At the ML-r2SCAN+rVV10 level, Ag3PTe2S2 [Pmn2_1, #31] shows a bulk modulus B of 41 GPa.

At the ML-r2SCAN level, LaNiPdAl2 [P4/nmm, #129] shows a bulk modulus B of 102 GPa.

According to ML-r2SCAN, LaIrNi2Ga2 [Amm2] has a bulk modulus B of 137 GPa.

According to ML-r2SCAN, half-Heusler ZrRhSb has a bulk modulus B of 149 GPa.

According to ML-r2SCAN, LaTiCuFe2 [P4/nmm, #129] has a bulk modulus B of 79 GPa.

According to ML-r2SCAN, La2Cr3MnAs4 [P-4m2, #115] has a bulk modulus B of 79 GPa.

According to ML-r2SCAN, NiIr4PtRh14W2 [P4/mmm, #123] has a bulk modulus B of 300 GPa.

At the ML-r2SCAN+rVV10 level, BaLaAgS3 [C2/m, #12] shows a bulk modulus B of 56 GPa.

According to ML-r2SCAN+rVV10, LiMnO4·3H2O [P63mc] has a bulk modulus B of 28 GPa.

According to ML-r2SCAN, CaPtAgAl5 [Imm2] has a bulk modulus B of 87 GPa.

According to ML-r2SCAN, Ta2Nb4W [P-1, #2] has a bulk modulus B of 200 GPa.

According to ML-r2SCAN+rVV10, Zn2Hg2S3O8 [P212121] has a bulk modulus B of 34 GPa.

At the ML-r2SCAN level, Ba2Zn4Tl3Al [P-4m2, #115] shows a bulk modulus B of 44 GPa.

According to ML-r2SCAN+rVV10, Ca2MgZrS5 [Cmc21] has a bulk modulus B of 42 GPa.

At the ML-r2SCAN+rVV10 level, Ta2O5 [C2/m, #12] shows a bulk modulus B of 180 GPa.

According to ML-r2SCAN+U, KFeBCr2O8(OH) [P2_1/c, #14] has a bulk modulus B of 45 GPa.